Estimated by a model fitted to DFT

compound	functional	remark	work of separation [J/m²]
Re(0001) in contact with ZrN(001)	ML-predicted r²SCAN+rVV10	this method has passed no lab check, and failed one on pairs that react	3.12
P-421m BaS3(101) on P-3m1 Mg3Sb2(10-11)	ML-predicted r²SCAN+rVV10	-	0.64
Fm-3m YH2(110) on P4/mmm TiAl(101)	ML-predicted r²SCAN+rVV10	-	2.09
TiB(001) (Pnma) with a NbRh3(100) (Pm-3m) overlayer	ML-predicted r²SCAN+rVV10	-	5.1